We used a machine-learned model to estimate what the named method would give for every value below; these are not calculations or measurements. Some random noise has been added.

The ML-estimated hybrid DFT (HSE06) value of the binding energy of the complex (neutral defects, energy released on pairing) for a gold–manganese defect pair (Au_{i}–Mn_{i}) in zinc-blende Si0.5Ge0.5 (an ordered alloy) is 1.0 eV.
The value we adopt for the ML-estimated hybrid DFT (HSE06) binding energy of the complex for neutral pair from neutral constituents (positive if bound) of substitutional Al neighboring a Na interstitial in Si is about 1.66 eV.
For Ba on Ge's site next to Cr on Ge's site in diamond-cubic Ge (Fd-3m), the binding energy of the complex (neutral pair from neutral constituents, energy cost of separating the pair) at the ML-estimated hybrid DFT (HSE06) level of theory is 1.3 eV.
Checked the ML-estimated hybrid DFT (HSE06) incremental binding energy (separate cluster and interstitial minus the combined complex, all neutral) for diamond-cubic Ge (Fd-3m) containing the Cr interstitial attached to a dopant-vacancy complex of composition SiV and got 3.68 eV.
Within the ML-estimated hybrid DFT (HSE06) approximation, the binding energy (positive if bound) for neutral defects for the O–Sc complex (O_i–Sc_i) in zinc-blende Si0.5Ge0.5 (an ordered alloy) takes the value about 1.23 eV.
The ML-estimated hybrid DFT (HSE06) data give the binding energy Eb (neutral pair from neutral constituents, positive = bound) for an Al_Si-Sᵢ pair in diamond cubic elemental silicon (Fd3̄m) as 0.53 eV.
The predicted vacancy-dopant cluster binding energy (amount by which the neutral cluster lies below all its isolated neutral parts) for a vacancy with three In and one Sb on neighbouring lattice sites in diamond cubic Si (#227), using ML-estimated hybrid DFT (HSE06), is about 6.73 eV.
Based on ML-estimated hybrid DFT (HSE06), the binding energy (positive if they attract) (between neutral defects) for the Pd_i-Sc_Si associate in zinc-blende GeSi (long-range-ordered alloy) is estimated at about 1.7 eV.
If ML-estimated hybrid DFT (HSE06) is used for a pair made of Au incorporated on the Si sublattice and Br incorporated on the Si sublattice (Au(Si)–Br(Si)) in zinc-blende Si0.5Ge0.5 (F-43m, an ordered alloy), the resulting binding energy for neutral defects (> 0 is attractive) is 1.7 eV.
We consider Pd on Ge's site next to interstitial vanadium in diamond-cubic Ge (Fd-3m), for which the ML-estimated hybrid DFT (HSE06) binding energy for neutral pair from neutral constituents (positive means attraction) is about 2.01 eV.
ML-estimated hybrid DFT (HSE06) | a vacancy of Si next to Cd on Ge's site in zinc-blende SiGe (F-43m, an ordered alloy) | binding energy of the complex (positive = bound) for neutral defects | 1.9 eV
What does ML-estimated hybrid DFT (HSE06) give for the pairing energy for neutral defects (isolated defects minus complex) of a complex of a H dopant on a Ge site and a Pt interstitial in zinc-blende Si0.5Ge0.5 (F-43m, ordered mixed crystal)? about 4.2 eV.
For the binding energy E_b (neutral defects, positive = bound) for the B–Hf complex (B_{Si}–Hf_{Si}) in Si, the ML-estimated hybrid DFT (HSE06) value is 1.0 eV.
Modelling V_Si–Li_Si in zinc blende Si₀.₅Ge₀.₅ (an ordered alloy) with ML-estimated hybrid DFT (HSE06), one finds that the pairing energy (neutral pair from neutral constituents, energy released on pairing) is 1.64 eV.
